Rough figures, taken from calculations and perturbed at random.

Result for the fluorine interstitial at the interface between In0.5Al0.5As and the InP(001) substrate (1.43 x 10^14 cm^-2), approximate r²SCAN level, dopant energy at the interface relative to that in bulk InP: -0.6 eV.
Density functional theory with approximate HSE06 puts the metastable trap level E_t − E_v (−1/−2) for B on Si's site next to P on Si's site in HfSiO4 (I41/amd) at about 4.8 eV.
Here the conduction band discontinuity ΔE_c (positive if higher in the film) for F-43m SiC(110) on I4/mmm Ba4As2O(001) is given by approximate r2SCAN+rVV10 with HSE06 band edges as 0.46 eV.
Checked the approximate HSE06 trap level E_t − E_v (−2/−3) for a Ge dopant on an Al site adjacent to a Zr dopant on an Al site (Ge_Al–Zr_Al) in alpha-Al2O3 (remark: some electrons of Ge_Al–Zr_Al(-3) may be the host's own) and got about 8.03 eV.
The approximate r²SCAN data give the complex binding energy (energy released on pairing) for (Ti_Hf–O_i) (q = +2) from Ti_Hf (q = 0) + O_i (q = +2) for a Ti dopant on a Hf site adjacent to an O interstitial (Ti_Hf–O_i) in m-HfO2 as about 0.68 eV.
